Estimates, from a fitted model

Columns: ML-estimated energy gap [eV]; ML-estimated bulk modulus [gigapascals]
Sr$_{3}$Cr$_{1.7}$Ga$_{0.3}$Cl$_{2}$O$_{5}$ is 2.66 86
Mo$_{0.9}$W$_{0.1}$S$_{2}$ is 1.94 54
Li$_{2}$NiSi$_{3}$S$_{8}$ is 2.39 33.8
GeNd6Se10 is 1.67 68
orthorhombic KBeNb$_{3}$O$_{9}$ (P2$_{1}$2$_{1}$2$_{1}$, no. 19) is 3.60 79
Ti0.023Cr2.002Se1.5S1.5 is 0.82 65
La$_{3}$CoFeS$_{7}$ is 1.07 66
BaZnSeO is 3.33 58
Na2ZnSi2S6 (Cc) is 3.75 28.9
Pr$_{2}$Ti$_{2}$Se$_{2}$O$_{5}$ is 1.31 104
K$_{2}$Zn$_{0.8}$Ni$_{0.2}$F$_{4}$ is 6.17 47.3
Ga$_{0.999}$Sr$_{0.001}$N is 3.37 205
Li$_{2}$Hg$_{3}$S$_{4}$ is 2.15 38.8
manganese monochloride (MnCl) is 3.01 25.6
AgHgPO$_{4}$ is 3.11 75
Rb$_{3}$As$_{2}$I$_{9}$ is 1.95 12.6